Estimates, from a fitted model

ML-estimated volume modulus [GPa]:
NdCrSb3 (Pbcm) 80
W2Sr (Imma) 110
Rh0.7Mn0.3 190
RhSF 68
AlOs2B2 260
Er2Y 43
RhV3O9 58
Cd0.8Be0.2Te 45
Pt13Sc 260
InCa2K2Br9 14
Mn2N 140
PbZn2S4 39
B0.99Ga0.01N 290
RuAgO3 120
SiAu2 130
In2SiAg6S8 52
Bi6V2MgTe15 37
TiNi2O4 180
DySc6SiC4 120
CsO3 16
Ca0.9Sr0.1CO3 71
LaN7 44
Pt5Nb 260
Na3Cs11Ir2O11 31
Ce2SmRh6 150
Al2Y6CeC7 100
Re3C 390
Yb0.3Lu0.7VO4 150
AuAsO4 24
Ca3F10Zr 74
FeSc2O4 170
ScRu2.01Si1.99 180